# Surrogate-model predictions for real and hypothetical materials

the interface between Sn(100) and GeO2(101) (rutile structure) was studied in ML-r²SCAN+rVV10 with HSE06 band edges, where its electron barrier height equals 0.61 eV.